## Li5TaO5 in C2/c
ML-hybrid DFT (HSE06) results
α$_{e}$: 10.7 Å³ per formula unit

## SrPt2W2Se2S6 in P21/m
ML-hybrid DFT (HSE06) results
α$_{e}$: 49.2 Å³ per formula unit

## Ca2UO5 in C2/c
ML-hybrid DFT (HSE06) results
α$_{e}$: 13.1 Å³ per formula unit

## ZnGeSe3 in R-3
ML-DFT (r2SCAN) results
α$_{e}$: 20.5 Å³ per formula unit